Learned estimates of DFT results (not simulated directly).

Calculations on Se2H6CsNO4S2 (P21/c) with ML-r²SCAN+rVV10 shifted to the HSE06 gap yield a photon energy hν at the 10 per micron onset of direct absorption of 5.11 eV. With ML-r²SCAN shifted to the HSE06 gap, we obtain for K2Cr2HPO10 (P3221) a photon energy hν at the 10 per micron onset of direct absorption of 4.46 eV. With ML-r²SCAN shifted to the HSE06 gap with spin–orbit coupling, we obtain for Cs3Mg2Ge4Bi3Cl24 (P-1) a photon energy hν at the 10 per micron onset of direct absorption of 3.16 eV. Calculations on K2GaF5 (C2/m) with ML-r²SCAN+U shifted to the HSE06 gap yield a photon energy hν at the 10 per micron onset of direct absorption of 9.20 eV. Calculations on K5NaO2Te (P4/mmm) with ML-r²SCAN+rVV10 shifted to the HSE06 gap yield a photon energy hν at the 10 per micron onset of direct absorption of 3.80 eV. With ML-r²SCAN+U shifted to the HSE06 gap, we obtain for Ni2WO6 (P2/c) a photon energy hν at the 10 per micron onset of direct absorption of 1.91 eV. Calculations on ScO2 (Amm2) with ML-r²SCAN shifted to the HSE06 gap yield a photon energy hν at the 10 per micron onset of direct absorption of 5.86 eV. With ML-r²SCAN+rVV10 shifted to the HSE06 gap, we obtain for As4BeSe7 (Cm) a photon energy hν at the 10 per micron onset of direct absorption of 1.70 eV. With ML-r²SCAN+rVV10 shifted to the HSE06 gap, we obtain for C6H14ClNO5 (P21) a photon energy hν at the 10 per micron onset of direct absorption of 7.72 eV. Calculations on Cs3Sr3Ta5HgS18 (R3m) with ML-r²SCAN+rVV10 shifted to the HSE06 gap yield a photon energy hν at the 10 per micron onset of direct absorption of 2.94 eV. With ML-r²SCAN shifted to the HSE06 gap, we obtain for Sr2Sc2B4O11 (P-1) a photon energy hν at the 10 per micron onset of direct absorption of 7.05 eV. With ML-r²SCAN+U+rVV10 shifted to the HSE06 gap, we obtain for Cs2MgCl5 (I4mm) a photon energy hν at the 10 per micron onset of direct absorption of 2.66 eV. Calculations on RbB5O8 (P21/c) with ML-r²SCAN shifted to the HSE06 gap yield a photon energy hν at the 10 per micron onset of direct absorption of 9.22 eV. Calculations on Ba6Sr4Lu5Ta5O30 (P2) with ML-r²SCAN shifted to the HSE06 gap yield a photon energy hν at the 10 per micron onset of direct absorption of 5.67 eV. Calculations on LaBiGeO5 (Pbca) with ML-r²SCAN shifted to the HSE06 gap yield a photon energy hν at the 10 per micron onset of direct absorption of 5.35 eV. Calculations on BeSiTeO6 (P-31c) with ML-r²SCAN shifted to the HSE06 gap yield a photon energy hν at the 10 per micron onset of direct absorption of 5.79 eV. With ML-r²SCAN+U shifted to the HSE06 gap, we obtain for ZrV2InGaF10 (P312) a photon energy hν at the 10 per micron onset of direct absorption of 3.90 eV. Calculations on Y2(SeO4)3 (C2/c) with ML-r²SCAN shifted to the HSE06 gap yield a photon energy hν at the 10 per micron onset of direct absorption of 6.80 eV. Calculations on CaB6O10 (P21/c) with ML-r²SCAN shifted to the HSE06 gap yield a photon energy hν at the 10 per micron onset of direct absorption of 9.07 eV. With ML-r²SCAN+rVV10 shifted to the HSE06 gap, we obtain for BaSn3S4 (Cm) a photon energy hν at the 10 per micron onset of direct absorption of 2.11 eV. With ML-r²SCAN+U shifted to the HSE06 gap, we obtain for BaMnO(BO3) (Pnma) a photon energy hν at the 10 per micron onset of direct absorption of 4.33 eV. With ML-r²SCAN+rVV10 shifted to the HSE06 gap, we obtain for ordered Cd0.25Zn0.75Se (Ccc2) a photon energy hν at the 10 per micron onset of direct absorption of 3.53 eV. With ML-r²SCAN+rVV10 shifted to the HSE06 gap, we obtain for Ta2SiO7 (P2) a photon energy hν at the 10 per micron onset of direct absorption of 5.56 eV. With ML-r²SCAN shifted to the HSE06 gap, we obtain for NaGd(SO4)2 (P21/m) a photon energy hν at the 10 per micron onset of direct absorption of 8.28 eV. With ML-r²SCAN shifted to the HSE06 gap, we obtain for Mn2LaBiO6 (C2/m) a photon energy hν at the 10 per micron onset of direct absorption of 2.31 eV. Calculations on K3Sc3HfS8 (R-3m) with ML-r²SCAN+rVV10 shifted to the HSE06 gap yield a photon energy hν at the 10 per micron onset of direct absorption of 3.44 eV. With ML-r²SCAN+rVV10 shifted to the HSE06 gap, we obtain for Rb6La2GaAuSe5S3 (P21/c) a photon energy hν at the 10 per micron onset of direct absorption of 3.45 eV. Calculations on Ac2CaSe4 (Pmma) with ML-r²SCAN+rVV10 shifted to the HSE06 gap yield a photon energy hν at the 10 per micron onset of direct absorption of 3.53 eV. Calculations on MgPdI6 (P-31c) with ML-r²SCAN+rVV10 shifted to the HSE06 gap yield a photon energy hν at the 10 per micron onset of direct absorption of 1.49 eV. With ML-r²SCAN shifted to the HSE06 gap, we obtain for K2C5O9N8 (P-1) a photon energy hν at the 10 per micron onset of direct absorption of 3.29 eV. Calculations on C9H11Br3O2 (P-1) with ML-r²SCAN+rVV10 shifted to the HSE06 gap yield a photon energy hν at the 10 per micron onset of direct absorption of 5.35 eV. Calculations on Ca4Al2Si2O11 (C2) with ML-r²SCAN shifted to the HSE06 gap yield a photon energy hν at the 10 per micron onset of direct absorption of 7.80 eV.